Estimates for ideal, clean interfaces

Si<sub>2</sub>N<sub>2</sub>O(110) covered by Pd(111); ML-estimated r²SCAN+rVV10 (remark: this method failed a lab check: work of separation); work per unit area to separate the interface into two free surfaces: 2 J/m2
CsF(110) covered by TaSi<sub>2</sub>(0001); ML-estimated r²SCAN+rVV10 (remark: this method failed a lab check: work of separation); work per unit area to separate the interface into two free surfaces: 0.9 J/m2